Estimated by a model fitted to DFT

When Ag on In's site next to interstitial Li in bixbyite In2O3 (space group Ia-3) is calculated with ML-estimated hybrid DFT (HSE06) (remark: shallow levels aren't counted), the transition level ε(+1/0) measured down from the CBM is 1.85 eV. When Be on C's site next to P on C's site in 4H-SiC (space group P63mc) is calculated with ML-estimated hybrid DFT (HSE06) (remark: shallow levels aren't counted), the transition level ε(0/−1) measured down from the CBM is 1.92 eV. When a zinc substitutional on gallium complexed with an oxygen substitutional on antimony (Zn_{Ga}–O_{Sb}) in zinc-blende GaSb is calculated with ML-estimated hybrid DFT (HSE06) (remark: shallow levels aren't counted), the transition level ε(0/−2) measured down from the CBM is 0.06 eV. When a niobium substitutional on lanthanum complexed with a sodium substitutional on lanthanum (Nb_{La}–Na_{La}) in hexagonal La2O3 (space group P-3m1) is calculated with ML-predicted hybrid DFT (HSE06) (remark: shallow levels aren't counted), the transition level ε(−2/−3) measured down from the CBM is 0.14 eV. When chlorine on a lattice site complexed with bismuth on a lattice site (Cl_{Ge}–Bi_{Ge}) in diamond-cubic Ge is calculated with ML-hybrid DFT (HSE06) (remark: shallow levels aren't counted), the transition level ε(+2/+1) measured down from the CBM is 0.41 eV. We ran ML-hybrid DFT (HSE06) on a scandium substitutional on gallium complexed with a calcium substitutional on gallium (Sc_{Ga}–Ca_{Ga}) in wurtzite GaN (remark: shallow levels aren't counted) and found that its transition level ε(0/−1) measured down from the CBM is 2.68 eV. We ran estimated hybrid DFT (HSE06) on Ge on Al's site next to S on O's site in alpha-Al2O3 (space group R-3c) (remark: shallow levels aren't counted) and found that its transition level ε(+1/−1) measured down from the CBM is 2.56 eV. When a tin substitutional on magnesium complexed with an antimony substitutional on magnesium (Sn_{Mg}–Sb_{Mg}) in MgO (space group Fm-3m) is calculated with ML-predicted hybrid DFT (HSE06) (remark: shallow levels aren't counted), the transition level ε(−1/−2) measured down from the CBM is 0.07 eV. When a germanium substitutional on zirconium complexed with an iron substitutional on silicon (Ge_{Zr}–Fe_{Si}) in zircon (ZrSiO4) is calculated with surrogate hybrid DFT (HSE06) (remark: shallow levels aren't counted), the transition level ε(−1/−2) measured down from the CBM is 1.5 eV. When an interstitial beryllium atom complexed with a selenium substitutional on arsenic (Be_{i}–Se_{As}) in zinc-blende GaAs is calculated with surrogate hybrid DFT (HSE06) (remark: shallow levels aren't counted), the transition level ε(+3/+1) measured down from the CBM is 0.89 eV. We ran ML-predicted hybrid DFT (HSE06) on an interstitial copper atom complexed with a nitrogen substitutional on oxygen (Cu_{i}–N_{O}) in ordered Hf0.5Zr0.5O2 (space group Pc) (ordered mixed crystal) (remark: shallow levels aren't counted) and found that its transition level ε(+1/0) measured down from the CBM is 3.06 eV. When a tin substitutional on silicon complexed with a tin substitutional on silicon (Sn_{Si}–Sn_{Si}) in HfSiO4 (space group I4_1/amd) is calculated with ML-predicted hybrid DFT (HSE06) (remark: shallow levels aren't counted), the transition level ε(+1/0) measured down from the CBM is 6.92 eV. When a sulfur substitutional on oxygen complexed with an oxygen-on-zinc antisite (S_{O}–O_{Zn}) in B4 ZnO is calculated with ML-hybrid DFT (HSE06) (remark: shallow levels aren't counted), the transition level ε(+1/0) measured down from the CBM is 1.41 eV. We ran ML-hybrid DFT (HSE06) on a tantalum substitutional on tungsten complexed with a hafnium substitutional on tungsten (Ta_{W}–Hf_{W}) in 2H-WSe2 (remark: shallow levels aren't counted) and found that its transition level ε(−2/−3) measured down from the CBM is 0.41 eV. When an interstitial nitrogen atom complexed with an aluminum substitutional on zirconium (N_{i}–Al_{Zr}) in monoclinic ZrO2 (space group P2_1/c) is calculated with estimated hybrid DFT (HSE06) (remark: shallow levels aren't counted), the transition level ε(+4/+2) measured down from the CBM is 4.63 eV. When an interstitial chromium atom complexed with nitrogen on a lattice site (Cr_{i}–N_{Si}) in c-Si is calculated with surrogate hybrid DFT (HSE06) (remark: shallow levels aren't counted), the transition level ε(+1/0) measured down from the CBM is 0.91 eV. We ran ML-hybrid DFT (HSE06) on a missing oxygen atom complexed with an arsenic substitutional on oxygen (v_{O}–As_{O}) in α-quartz SiO2 (space group P3_221) (remark: shallow levels aren't counted) and found that its transition level ε(+1/0) measured down from the CBM is 3.89 eV. We ran ML-hybrid DFT (HSE06) on B on Cu's site next to Mn on Cu's site in cuprite Cu2O (remark: shallow levels aren't counted) and found that its transition level ε(+3/+2) measured down from the CBM is 1.96 eV. When Hf on Y's site next to W on Y's site in cubic Y2O3 (space group Ia-3) is calculated with ML-predicted hybrid DFT (HSE06) (remark: shallow levels aren't counted), the transition level ε(+2/+1) measured down from the CBM is 1.44 eV. We ran estimated hybrid DFT (HSE06) on C on Hf's site next to interstitial Fe in HfO2 (space group Pca21) (remark: shallow levels aren't counted) and found that its transition level ε(+2/+1) measured down from the CBM is 3.12 eV. When a native oxygen interstitial complexed with a nickel substitutional on gallium (O_{i}–Ni_{Ga}) in monoclinic Ga2O3 is calculated with ML-predicted hybrid DFT (HSE06) (remark: shallow levels aren't counted), the transition level ε(+1/0) measured down from the CBM is 2.82 eV. We ran ML-estimated hybrid DFT (HSE06) on an interstitial hydrogen atom complexed with a zinc substitutional on germanium (H_{i}–Zn_{Ge}) in α-quartz GeO2 (remark: shallow levels aren't counted) and found that its transition level ε(+1/0) measured down from the CBM is 4.26 eV. We ran ML-predicted hybrid DFT (HSE06) on a lutetium substitutional on titanium complexed with a fluorine substitutional on oxygen (Lu_{Ti}–F_{O}) in anatase TiO2 (remark: shallow levels aren't counted) and found that its transition level ε(+1/0) measured down from the CBM is 2.8 eV. When an interstitial beryllium atom complexed with fluorine on a lattice site (Be_{i}–F_{C}) in C (space group Fd-3m) is calculated with ML-estimated hybrid DFT (HSE06) (remark: shallow levels aren't counted), the transition level ε(−1/−2) measured down from the CBM is 0.22 eV.